Ir₃Ta₂ (space group R-3m, No. 166) was studied in ML-r²SCAN, where its elastic shear modulus equals 113 GPa.
Within ML-r2SCAN+rVV10, a-Ti–Sb–Se (17 at.% Ti, 14 at.% Sb and 69 at.% Se) (remark: a learned potential made the glass) is found to have a Young modulus of 24.4 GPa.